Estimates only: a machine-learned model predicted what each named method would give, and no value below is a calculation or measurement. Some random noise has been added.

The ML-estimated r2SCAN data give the segregation energy (negative when the best interface site is more stable than a site inside the semiconductor) for the Nb3Rh/Si(001) heterointerface hosting In at a site normally held by Si (remark: an idealized interface) as about -1.10 eV.
Using ML-estimated r2SCAN, we find that the segregation energy per dopant atom for substitutional S at the Ge(001) face beneath a layer of Mo2N (remark: an idealized interface) is -2.2 eV.
The ML-estimated r2SCAN number for the best-site segregation energy of the Nb (bcc)/Ge(111) heterointerface hosting an interstitial Mo atom (remark: an idealized interface) is about -3.51 eV.
In ML-estimated HSE06, the defect binding energy (pair and separate parts all uncharged, positive means bound) associated with the Al interstitial in the first coordination shell of the Fe interstitial in CdTe (F-43m) is 2.0 eV.
The value we adopt for the ML-estimated HSE06 binding energy (separated minus paired, all defects neutral) of the Sc_i defect with Br at a site normally held by O as its nearest neighbour in hexagonal La2O3 is about 0.28 eV.
Modelling Nb substituting for Zn and a vacancy left by a missing In atom in adjacent positions in the InGaZnO4 (P2/m) lattice with ML-estimated HSE06, one finds that the binding energy (cost of moving the two defects far apart, all species neutral) is about 5.20 eV.
